{"compound": "AlAsN4Zn2", "space_group": "I-4, No. 82", "system": "N_{Zn} defect", "method": "ML-HSE06", "remark": "further charges may be stable", "(0/1-) defect level above the top of the valence band [eV]": 2.53}
{"compound": "AgCdInSe3", "space_group": "Cm", "system": "F on Se's site", "method": "ML-HSE06", "remark": "further charges may be stable", "(1+/0) defect level above the top of the valence band [eV]": 0.75}